Surrogate-model predictions

Within ML-predicted HSE06, a single Co interstitial in the first coordination shell of substitutional B on the C site in C in Fd-3m (remark: shallow levels aren't counted) is found to have a (0/-1) level measured from the valence band maximum of 5.14 eV.
The nearest-neighbour pair of Sr occupying one Al site and one C atom in place of a host Al atom in wurtzite AlN was studied in surrogate HSE06 (remark: shallow levels aren't counted), where its transition level above valence band (+1/0) equals 1.14 eV.
Within ML-estimated HSE06, a Ca_Be substitution next to an extra, interstitial cobalt atom in α-BeO is found to have a complex binding energy, Ca_Be(0) + Co_i(-3) → Ca_Be–Co_i(-3) of 1.31 eV.
Within ML-predicted HSE06, Ni on the Al sublattice and the B-on-Al substitution side by side in θ-Al2O3 is found to have an equilibrium binding energy at the valence band's top of -0.1 eV.
Within ML-HSE06, a V_Ga vacancy next to a V_Ga vacancy in zinc-blende GaP in F-43m is found to have an energy gain upon v_Ga(-2) + v_Ga(-2) → v_Ga–v_Ga(-4) of -0.51 eV.
A complex of indium in place of one zirconium atom and silicon on the hafnium site in HfZrO4 in Pc (an ordered alloy) was studied in ML-predicted HSE06 (remark: shallow levels aren't counted), where its +1/0 thermodynamic level below the CBM equals 4.88 eV.
Within ML-HSE06, Se occupying one N site directly beside substitutional Ag on the B site in h-BN is found to have an energy lowering upon pairing, Ag_B(0) + Se_N(+1) → Ag_B–Se_N(+1) of 1.89 eV.
The Al_Si substitutional defect as a nearest neighbour of Zn occupying one Si site in c-Si was studied in ML-HSE06 (remark: shallow levels aren't counted), where its 0/-1 level relative to the VBM equals 0.28 eV.
Sr in place of one Al atom beside Nb on the Al site in zinc-blende AlAs was studied in ML-predicted HSE06 (remark: shallow levels aren't counted), where its thermodynamic charge transition level (0/-1) from the valence band equals 1.49 eV.
Within ML-predicted HSE06, an interstitial Co atom with F at an interstitial site as its nearest neighbour in 4H-SiC is found to have a binding energy (positive if they attract) (between neutral defects) of 3.47 eV.
Within ML-predicted HSE06, the nearest-neighbour pair of the F_S substitutional defect and interstitial S in tungstenite (WS2) in P63/mmc is found to have a binding energy evaluated at mid-gap of 0.94 eV.
Within estimated HSE06, B substituting for In and Ag on the In sublattice on neighbouring sites in zinc-blende InP is found to have an energy gain upon Ag_In(-1) + B_In(0) → Ag_In–B_In(-1) of 0.15 eV.
Te on O's site next to interstitial Ga in beta-Ga2O3 in C2/m was studied in ML-estimated HSE06 (remark: shallow levels aren't counted), where its transition level above valence band (+3/+1) equals 3.57 eV.
Pd(i) carrying total charge +4 in ZrO2 in P21/c (monoclinic) was studied in ML-r2SCAN, where its migration enthalpy equals 3.39 eV.
Interstitial Ni and Zn on the La sublattice side by side in hexagonal La2O3 was studied in ML-estimated HSE06 (remark: shallow levels aren't counted), where its transition level above valence band (+2/+1) equals 1.03 eV.
Within ML-predicted HSE06, C occupying one Hf site paired with In on the Hf sublattice at nearest-neighbour distance in baddeleyite-type HfO2 (remark: shallow levels aren't counted) is found to have a thermodynamic charge transition level (-3/-5) from the valence band of 5.24 eV.
A single As atom replacing Y paired with the Mn_i defect at nearest-neighbour distance in bixbyite Y2O3 was studied in ML-predicted HSE06, where its charge-conserving binding energy for As_Y(+2) + Mn_i(+1) → As_Y–Mn_i(+3) equals 0.66 eV.
A single Sr atom replacing Sc directly beside substitutional Al on the Sc site in C-type Sc2O3 was studied in estimated HSE06, where its binding energy (positive if they attract) (Al_Sc(0) + Sr_Sc(+1) → Al_Sc–Sr_Sc(+1)) equals 1.01 eV.
Within ML-predicted HSE06, a complex of nickel substituting for hafnium and tellurium in place of one oxygen atom in hafnon, HfSiO4 (remark: shallow levels aren't counted) is found to have a +1/0 level, VBM-referenced of 1.99 eV.
Within ML-predicted HSE06, Si on the O sublattice adjacent to the Cl-on-O substitution in alpha-SnO is found to have a complex binding energy, Cl_O(+1) + Si_O(0) → Cl_O–Si_O(+1) of 0.33 eV.
The nearest-neighbour pair of a single Al atom replacing Zn and the Co interstitial in zinc-blende ZnSe in F-43m was studied in ML-HSE06, where its pair binding energy at total charge +1 equals 0.08 eV.
Within estimated HSE06, a single Li interstitial paired with the Sn-on-Ga substitution at nearest-neighbour distance in wurtzite GaN (remark: shallow levels aren't counted) is found to have a ε(+2/0) referenced to the valence band edge of 3.04 eV.
The complex formed by a vacancy on the Se sublattice and vanadium at an interstitial site in 2H-tungsten diselenide was studied in surrogate HSE, where its Eb (neutral defects, positive means attraction) equals 1.97 eV.
Within ML-HSE06, one Ag atom in place of a host Zn atom next to an extra Fe atom between lattice sites in wurtzite ZnO in P63mc is found to have a binding energy (positive if they attract) (Ag_Zn(0) + Fe_i(+2) → Ag_Zn–Fe_i(+2)) of 1.3 eV.
Within surrogate r2SCAN, vacancy-mediated Te diffusion in Ge in Fd-3m (diamond-cubic, on Ge's site, paired with a vacancy of Ge, charge -1) is found to have a diffusion barrier of 1.13 eV.
Within surrogate HSE06, a complex of substitutional Ba on the Ga sublattice and Ga replacing a Sb atom in zinc-blende GaSb (remark: shallow levels aren't counted) is found to have a -2/-3 level relative to the VBM of 0.7 eV.
Within ML-predicted HSE06, Hf substituting for Si paired with S on the O site in α-quartz SiO2 is found to have a pair binding energy for a Fermi level at the conduction band's bottom of 1.11 eV.
The -3 state of substitutional Cu on the Cd sublattice diffusing with a Cd vacancy in CdTe in F-43m (zinc-blende) was studied in estimated r2SCAN, where its rate-limiting migration barrier equals 1.26 eV.
Within ML-r2SCAN, the interstitial Au atom [+1] in BAs (zinc-blende) is found to have a migration enthalpy of 1.24 eV.
The nearest-neighbour pair of Ta at a site normally held by Cu and the O_i defect in Cu2O in Pn-3m was studied in ML-estimated HSE06 (remark: shallow levels aren't counted), where its transition level above valence band (+2/+1) equals 0.31 eV.
Within estimated DFT-HSE06, a pair made of vanadium at an interstitial site and a substitutional Ag impurity at the Sn site in rutile SnO2 is found to have a binding energy E_b (isolated defects minus complex) for Ag_Sn^{-3} + vanadium_i^{+2} ⇌ (Ag_Sn-vanadium_i)^{-1} of 3.59 eV.
Sulfur replacing an arsenic atom next to an antimony atom occupying a gallium site in zinc-blende GaAs was studied in estimated HSE06 (remark: shallow levels aren't counted), where its location of ε(+2/+1) above the valence band edge equals 0.74 eV.